Estimated by a model fitted to DFT

* wurtzite AlN [P63mc], In on Al's site next to S on N's site: surrogate HSE06 charge-neutral pair binding energy 0.2 eV
* wurtzite GaN, substitutional Sr on the Ga site immediately neighbouring a single Ga interstitial: surrogate HSE06 (remark: shallow levels aren't counted) +2/0 ionization level above the VBM 2.92 eV
* β-Ga2O3, one Li atom in place of a host Ga atom immediately neighbouring substitutional Mo on the Ga site: estimated HSE06 (remark: shallow levels aren't counted) +1/0 level, VBM-referenced 1.95 eV
* Sc2O3 [Ia-3], interstitial La atom in the +3 charge state, bixbyite: estimated r2SCAN migration barrier 2.27 eV
* zinc-blende GaAs [F-43m], nearest-neighbour pair of F substituting for As and the As-on-Ga substitution: ML-estimated HSE06 binding energy when E_F lies at the conduction band's bottom 1.95 eV
* 4H-SiC, nearest-neighbour configuration of a single Si atom replacing C and the Li_i defect: ML-HSE06 (remark: shallow levels aren't counted) ε(+1/-1) above the valence band maximum 3.02 eV
* monoclinic HfO2, Sn replacing a Hf atom paired with a Ni interstitial: surrogate HSE06 binding energy (positive if they attract) (Fermi level at the conduction band's bottom) 0.08 eV
* SiGe, ordered as zinc blende (the real alloy is random), P at a site normally held by Si paired with Na on the Si sublattice at nearest-neighbour distance: ML-predicted HSE06 (remark: shallow levels aren't counted) thermodynamic charge transition level (+1/0) from the valence band 0.02 eV
* bromellite (BeO), nearest-neighbor pair of a Hf atom occupying a Be site and a Be atom occupying an O site: ML-predicted HSE06 (remark: shallow levels aren't counted) transition level above valence band (+1/0) 4.44 eV
* β-Si3N4, complex of boron at a silicon site and carbon in place of one nitrogen atom: surrogate HSE06 (remark: shallow levels aren't counted) thermodynamic +2/+1 level above the valence band 0.11 eV
* monoclinic ZrO2 [P21/c], F_i defect and the Ba-on-Zr substitution on neighbouring sites: surrogate HSE06 binding energy, neutral complex from neutral partners 1.53 eV
* TiO2 [I41/amd], migration of interstitial chlorine, anatase, charge +3: ML-predicted HSE06 long-range migration barrier 1.39 eV
* ZnO [P63mc], Mn_int, q = +1, wurtzite: ML-HSE06 migration barrier 0.84 eV
* In2O3, substitutional As on the O sublattice diffusing with a O vacancy, q = -1, bixbyite: ML-predicted HSE06 diffusion barrier 2.97 eV
* Y2O3 [Ia-3], chlorine migration by the interstitial mechanism, bixbyite, charge -1: ML-r2SCAN rate-limiting migration barrier 1.58 eV
* α-Al2O3 [R-3c], Se_O substitutional defect next to La substituting for Al: ML-HSE06 binding energy (positive if they attract) (La_Al(0) + Se_O(+1) → La_Al–Se_O(+1)) 0.79 eV
* zinc-blende GaSb [F-43m], Cu at an interstitial site in the first coordination shell of the Ge_Ga substitutional defect: ML-estimated HSE06 (remark: shallow levels aren't counted) +2/0 charge-state transition energy above the VBM 0.63 eV
* La2O3 [P-3m1], As(i) with charge +5, hexagonal: surrogate r2SCAN diffusion barrier 1.92 eV
* silicon, interstitial Co next to interstitial Cr: surrogate HSE06 (remark: shallow levels aren't counted) ε(+2/+1) referenced to the valence band edge 0.43 eV
* zinc-blende ZnSe [F-43m], complex of the Ag_Zn substitutional defect and the Se vacancy at nearest-neighbour separation: estimated HSE06 binding energy when E_F lies at the valence band's top 0.75 eV
* tungstenite (WS2) [P63/mmc], substitutional C on the S site as a nearest neighbour of a single Sc atom replacing W: surrogate HSE06 fixed-charge binding energy for C_S(0) + Sc_W(-1) + h⁺ → C_S–Sc_W(0) 0.59 eV
* bulk hexagonal BN, Al_B-Na_B pair: ML-HSE06 (remark: shallow levels aren't counted) 0/-1 thermodynamic level (from VBM) 2.28 eV
* zincblende boron monoarsenide [No. 216], interstitial vanadium diffusion, q = +1: ML-estimated r2SCAN migration barrier 2.36 eV
* GeO2, vacancy-mediated C_O (V_O partner) in charge state 0, α-quartz: surrogate HSE06 rate-limiting migration barrier 3.09 eV